Source of all values: a machine-learned model estimating the named method's output, not calculations or measurements. Some random noise has been added.

For a system consisting of an interface holding B at 13.8 atoms per nm² between Tl(0001) and MoSi2(101) (molybdenum disilicide type) (remark: this method has passed no lab check, and failed one on pairs that react), the estimated r²SCAN+rVV10 interfacial work of separation (both surfaces relaxed, impurity retained by the one that binds it more strongly) is 0.9 J/m^2.
The entry for the Au(001)/C-ended WC(0001) (tungsten carbide type) stack with Si impurities at 6.8e14 cm⁻² between the layers (remark: this method has passed no lab check, and failed one on pairs that react) records the estimated r²SCAN+rVV10 work of separation after relaxation as 1.7 J/m^2.
[estimated r2SCAN meta-GGA] The relaxed film-substrate work of separation for Sn(100) on Ga2O3(100) (β-gallia structure) with a sheet density of 4.9e14 Zr atoms per cm² between them (remark: not checked against measurements) is 0.8 J/m^2.
Next is Ta-ended TaB2(0001) (aluminium diboride type) covered first with 9.1e14 O atoms per square centimetre and then with Pb(001) (remark: not checked against measurements), where estimated r2SCAN meta-GGA puts the separation energy per unit area (after relaxation, impurity kept on the side that minimizes the energy) at 0.6 J/m^2.
The estimated r²SCAN+rVV10 data give the interfacial work of separation for the Au(111)/Ti-ended TiB2(0001) (aluminium diboride type) boundary decorated with Zr impurities at 1.4e15 cm⁻² (remark: this method has passed no lab check, and failed one on pairs that react) as 4.5 J/m^2.
Property: relaxed film-substrate work of separation; system: the TiN(001)/TiSi2(111) (C49 structure) junction incorporating 13.1 H atoms per square nanometre (remark: not checked against measurements); estimated r2SCAN meta-GGA value: 0.18 J/m^2.
Checked the estimated r²SCAN+rVV10 work of adhesion (energy per area to part the interface into relaxed surfaces, leaving the impurity where the energy is lower) for BaO(001) (rock salt type) coated with Co(0001), with B at a dose of 3.9e14 cm^-2 at the boundary (remark: this method failed a lab check: a work of adhesion's change between two substrates) and got 2.8 J/m^2.
Estimated r²SCAN+rVV10 relaxed work of separation (impurity left on the energetically preferred surface) for Pb(111)/NaCl(110) (rock salt type) with B impurities at 9.1e14 cm⁻² between film and substrate (remark: this method failed a lab check: a work of adhesion's change between two substrates): 0.3 J/m^2.
The estimated r²SCAN+rVV10 number for the work of adhesion (energy per area to part the interface into relaxed surfaces, leaving the impurity where the energy is lower) of Nb(110) deposited over a sheet density of 1.3e15 Cr atoms per cm² on Ta2C(01-11) (anti-CdI2 type) (remark: this method has passed no lab check, and failed one on pairs that react) is about 4.7 J/m^2.
With the estimated r2SCAN meta-GGA functional, the interfacial work of separation for Sr(111) in contact with Ta-ended Ta2N(10-11) (ε-Fe2N type) across an interface containing B at an areal density of 14.1 nm^-2 (remark: not checked against measurements) works out to 1.97 J/m^2.
For the Zn(0001)/TaB(111) (CrB type) interface with 12.3 atoms/nm² of B (remark: not checked against measurements), the work of separation (relaxed separated slabs minus the joined interface, per unit area, with the impurity on its preferred side) expected from estimated r2SCAN meta-GGA is about 1.83 J/m^2.
For reference, the estimated r²SCAN+rVV10 relaxed interfacial work of separation for Si3N4(0001) (β-silicon nitride structure) covered first with a sheet density of 8.7e14 Al atoms per cm² and then with Sn(100) (remark: this method failed its lab check) is 1.22 J/m^2.
If you need the work of separation for an interface holding 0.40 ML of O between W(110) and ZrO2(101) (tetragonal zirconia structure) (remark: not checked against measurements), estimated r2SCAN meta-GGA gives 1.0 J/m^2.
For Sn(100) in contact with Al-ended V2AlC(0001) (211 MAX type) across an interface containing O at 8.7 atoms per nm² (remark: not checked against measurements), the estimated r2SCAN meta-GGA interfacial work of separation is 0.4 J/m^2.
Estimated r²SCAN+rVV10 | In(101) deposited over S at a dose of 3.1e14 cm^-2 on Al-ended V2AlC(0001) (211 MAX type) (remark: this method has passed no lab check, and failed one on pairs that react) | work of separation | about 0.8 J/m^2
With estimated r2SCAN meta-GGA, the interfacial work of separation for the Pb(001)/NiSi(011) (MnP type) boundary decorated with 8.1 B atoms per square nanometre (remark: not checked against measurements) is 0.6 J/m^2.
